compound; space group; case; theory; remark; result
NiS(11-20) (R3m)/Cu3NbSe4(110) (P-43m) contact; -; -; ML-r2SCAN+rVV10 with HSE06 band edges; this method failed a lab check; n-type Schottky barrier height 1.53 eV
scheelite-type lutetium arsenate; -; vacant O site (Va_O); ML-DD-RSH-CAM; further charges may be stable; ε(+/0) − E_v 3.12 eV
Al(100) (Fm-3m) deposited on NdHg(100) (Pm-3m); -; -; ML-r2SCAN+rVV10; this method failed a lab check; work of separation 2.38 J/m2
NaSr15Ir8Bi8O48; P1; neutral vacant O site (Va_O), oxygen chemical potential at its upper limit; ML-r²SCAN; -; energy of formation 1.52 eV
PbAl8Ti7O28; P1; -; ML-r²SCAN; -; electronic part of the relative permittivity at the r²SCAN level 3.86
Hg(CoF4)2; C2/m; -; ML-HSE06; -; predicted E_g 3.65 eV
BaSrPt2Sn4; Amm2; -; ML-r²SCAN; -; plasma frequency ω_p 4.13 eV
YGe(001) (Cmcm)/MgSe(100) (Fm-3m) contact; -; -; ML-r2SCAN+rVV10 with HSE06 band edges; this method failed a lab check; n-type Schottky barrier height 0.45 eV
Rb2Mo2O7; C2/c; -; ML-r²SCAN; -; ion-clamped dielectric constant 2.73
P4/nmm TmOI(001) on Pnnm OsP2(010); -; -; ML-r2SCAN+rVV10 with HSE06 band edges; 4f levels left out; valence band offset (TmOI relative to OsP2) -0.79 eV
Ti0.7La0.3Ox glass; -; -; ML-r2SCAN+rVV10; a learned potential made the glass; mass density 4.80 g cm⁻³
Ho5O7(OH); P63mc; T = 300 K; ML-r²SCAN; -; lattice thermal conductivity κ_pure of isotopically pure material 3.6 W m⁻¹ K⁻¹